Machine-learning estimates for real and hypothetical materials (not calculations).

Within ML-HSE06 + SOC, the In0.125Ga0.875As0.8125P0.1875/InAlP (In fraction 0.5625) heterojunction, (001) orientation, at the in-plane lattice constant of GaAs (remark: this method failed a lab check) is found to have a VBM of In0.125Ga0.875As0.8125P0.1875 relative to In0.5625Al0.4375P of 0.65 eV. Within ML-r2SCAN+rVV10, Cd(0001) on B-ended HfB2(0001) (aluminium diboride structure) (remark: this method failed a lab check) is found to have a work of interfacial separation per unit area of 2.19 J/m^2. Within ML-r2SCAN with HSE06's shift, melt-quenched amorphous (PbO)0.37(TeO2)0.24(TiO2)0.23(WO3)0.16 (remark: a learned potential made the glass; this method failed a lab check) is found to have a predicted Tauc gap of 3.64 eV. Within ML-DFT-r2SCAN, the Sr-Mg-Cu-Pd compound Sr2MgCuPd2 in No. 38 is found to have a shear modulus G of 24.1 GPa. Within ML-r2SCAN with HSE06 band edges, Ti2Ga3/GaN(000-1) (remark: this method failed a lab check) is found to have a Schottky barrier height for electrons of 0.78 eV. Within ML-DFT-r2SCAN, Sr5B3O9F in No. 8 is found to have a hole eff. mass of 5.3 m_e. An As substitutional on Ge in germania in No. 136 was studied in ML-DFT-HSE06 (remark: further charges may be stable), where its transition level ε(−1/0) measured from the VBM equals 3.65 eV. Interstitial Te in KLaTe2 in R-3m (in the growth that favours it most) was studied in ML-r2SCAN+rVV10 with HSE06 band edges (remark: further charges may be stable), where its defect formation energy at mid-gap equals 1.60 eV. Within ML-r2SCAN+rVV10, amorphous GeO2-B2O3-SnO2-Ta2O5 (molar ratio 64.6:15.9:13.4:6.1) (remark: a learned potential made the glass) is found to have a ΔE_form of -2.02 eV atom⁻¹. the lanthanum palladium germanide LaPd2Ge2 in No. 139 was studied in ML-DFT-r2SCAN, where its intrinsic resistivity at 300 K equals 25.3 μΩ·cm. the Th-Mn-Ga compound ThMn3Ga2 in No. 63 was studied in ML-DFT-r2SCAN, where its formation enthalpy equals -0.32 eV atom⁻¹. CsEuB3H12 in No. 18 was studied in ML-DFT-HSE06, where its predicted Eg equals 3.59 eV. Within ML-DFT-r2SCAN, SbSe2 in C2 is found to have a shear modulus G of 9.5 GPa. the niobium manganese antimonide Nb6MnSb in No. 200 was studied in ML-DFT-r2SCAN, where its intraband plasma frequency equals 2.71 eV. Within ML-DFT-r2SCAN, a calcium peroxide(1 0 1) slab in No. 139 is found to have a valence band maximum below the vacuum level of 4.83 eV. OsRbH2Br8 in No. 15 was studied in ML-r2SCAN+rVV10, where its hole eff. mass equals 3.5 m_e.